Estimated by a model fitted to DFT

With surrogate r²SCAN+rVV10, we obtain for tetragonal FeNi(100) on top of orthorhombic YSi(001) an ideal work of separation of 2.84 J/m².